Within ML-HSE06 with spin–orbit coupling, Zn0.4375Cd0.3125Mg0.25S0.125Te0.875/In0.6875Ga0.3125As0.375Sb0.625, (001) orientation, at the in-plane lattice constant of InP (remark: this method failed a lab check) is found to have a valence-band edge of Zn0.4375Cd0.3125Mg0.25S0.125Te0.875 above that of In0.6875Ga0.3125As0.375Sb0.625 of -0.84 eV.

Within ML-r2SCAN+rVV10, GaSnSb [Pnma] is found to have a predicted energy band gap of 0.00 eV.

Within ML-r²SCAN, RhNb2Ti2 [I4/mmm] is found to have a plasma frequency ω_p of 4.52 eV.

an Yb3Si5/H-terminated diamond (111) stack was studied in ML-r²SCAN, where its interfacial energy γ equals 0.33 J/m2.

cubic NaCl (100) on a perovskite GdGaO3 (100) substrate was studied in ML-r2SCAN+rVV10 with HSE06 band edges (remark: 4f levels left out), where its valence-band edge of NaCl above that of GdGaO3 equals -0.39 eV.

β-Al0.75In0.5Ga0.75O3/β-AlIn0.25Ga0.75O3, (−201) orientation, at the in-plane lattice constant of β-Al1.25In0.5Ga0.25O3 was studied in an ML model of a dielectric-dependent hybrid with spin–orbit coupling (remark: this method failed a lab check), where its valence-band edge of β-Al0.75In0.5Ga0.75O3 above that of β-AlIn0.25Ga0.75O3 equals 0.35 eV.

The (11-23) facet of Co3VHf2 [R-3m] was studied in ML-r²SCAN, where its work function Φ equals 4.07 eV.

Hg0.125Cd0.6875Mg0.1875Te/Hg0.6875Cd0.3125Te on Hg0.4375Mg0.5625Te(110) was studied in ML-HSE06 with spin–orbit coupling (remark: this method failed a lab check), where its valence-band edge of Hg0.125Cd0.6875Mg0.1875Te above that of Hg0.6875Cd0.3125Te equals -0.41 eV.

ZnCoIn [P42/mmc] was studied in ML-r²SCAN, where its predicted energy band gap equals 0.00 eV.

NH4SeCl3 [P-4m2] was studied in ML-r²SCAN, where its effective mass of electrons equals 0.49 m_e.

The (120) facet of Ra3SeSO9 [P2_12_12_1] (from the bulk band edges) was studied in ML-r²SCAN, where its ionization potential equals 5.67 eV.

Within ML-HSE06, AlIn3Zn4As4Te4 [P1] is found to have a predicted energy band gap of 1.52 eV.

Within ML-HSE06, the (10-1) facet of Fe4V4HS6O28 [P2_1/c] (from the bulk band edges) is found to have an ionization potential of 6.82 eV.

The (001) facet of NiNbFr2S4 [Fddd] (from the bulk band edges) was studied in ML-HSE06, where its ionization potential equals 4.75 eV.

The Si_Al defect in aluminum orthotantalate (AlTaO4) [C2/m] was studied in ML-r2SCAN with HSE06 band edges (remark: further charges may be stable), where its (+/0) CTL above the VBM equals 5.09 eV.

ScYGe2 [Amm2] was studied in ML-r2SCAN+rVV10, where its predicted energy band gap equals 0.00 eV.